Output of a DFT surrogate

ML-r2SCAN+rVV10 gives K2Rb3NiSb2 (R-3m) an electron DOS effective mass of 2.07 m0.